# A fitted model's guesses for materials that may not exist (not calculations)

## ZnInAsS (space group R3m), C on As's site
an ML model of the study of a defect (r2SCAN, against HSE06's band edges, with one trapped carrier's self-interaction removed) results
remark: further charges may be stable
E$_{f}$(defect) at E$_{F}$ = (E$_{V}$ + E$_{C}$)/2 for the most favorable chemical potentials: 1.98 eV

## monolayer WSSe (S side down) on Ti2CCl2
ML-r2SCAN+rVV10 results
rigid work of separation: 0.29 J/m2

## stack with a mixed oxide of tantalum (50%) and tin (50%) between amorphous SiO$_{2}$ and amorphous HfO$_{2}$
ML-r2SCAN results
remark: a learned potential made the glass; this method failed a lab check; the HfO2 is largely crystalline
change in threshold voltage: -0.164 V

## glassy Si$_{52}$Ge$_{15}$Te$_{33}$
ML-r2SCAN+rVV10 results
remark: a learned potential made the glass
elastic modulus (E): 48.7 GPa

## RbFrNpSe3 (space group Cmcm)
ML-r2SCAN+rVV10 results
electron band mass: 5.7 m_0

## β-AlIn$_{0.25}$Ga$_{0.75}$O$_{3}$/β-Al$_{0.5}$In$_{0.5}$GaO$_{3}$ heterojunction (substrate: β-Ga$_{2}$O$_{3}$(010))
an ML model of a dielectric-dependent hybrid with spin–orbit coupling results
remark: this method failed a lab check
valence band step from β-Al$_{0.5}$In$_{0.5}$GaO$_{3}$ to β-AlIn$_{0.25}$Ga$_{0.75}$O$_{3}$: -0.29 eV

## Pm$\bar{3}$m PrHg (110) on an I4$_{1}$/amd TbPO$_{4}$ (110) substrate
ML-r2SCAN+rVV10 with HSE06 band edges results
remark: this method failed a lab check; 4f levels left out
barrier height Φ$_{Bn}$: 2.39 eV

## tetragonal Ga$_{2}$ZnTe$_{4}$ (100) (space group I$\bar{4}$, no. 82), from the bulk band edges
ML-r2SCAN+rVV10 results
ionization potential: 5.71 eV